MoPt2Si3 on ZnO(000-1) by ML-r2SCAN with HSE06 band edges (remark: this method failed a lab check) -> n-type Schottky barrier 0.25 eV
VRh/AlGaAs$_{2}$ (001) contact by ML-r2SCAN with HSE06 band edges (remark: this method failed a lab check) -> n-type Schottky barrier 0.90 eV
HfH$_{2}$/InGaAs$_{2}$ (001) contact by ML-r2SCAN with HSE06 band edges (remark: this method failed a lab check) -> n-type Schottky barrier -0.19 eV
Hf$_{4}$CuSi$_{4}$/SiGe (110) contact by ML-r2SCAN with HSE06 band edges (remark: this method failed a lab check) -> n-type Schottky barrier 0.56 eV